Rough figures, taken from calculations and perturbed at random

Task: estimate the approximate r2SCAN result for diffusion of the Nb_Hf-V_Hf complex in orthorhombic HfO2 (hafnium dioxide) (Pca21, no. 29) (polar orthorhombic, q=-3) (remark: The r2SCAN search in the smaller supercell gave a path whose top lies 0.3 eV above this path's highest saddle in that same cell).
Answer: barrier to migration in the [0 0 1] direction 3.08 eV